Machine-learning estimates for materials that may not exist.

formula & theory & remark & valence band lineup (β-Al$_{0.75}$Ga$_{1.25}$O$_3$ measured from β-AlIn$_{0.5}$Ga$_{0.5}$O$_3$) [eV] \\
\hline
β-Al$_{0.75}$Ga$_{1.25}$O$_3$/β-AlIn$_{0.5}$Ga$_{0.5}$O$_3$ heterojunction on β-Al$_{0.5}$Ga$_{1.5}$O$_3$(001) & an ML model of a dielectric-dependent hybrid with spin–orbit coupling & this method failed a lab check & -0.19 \\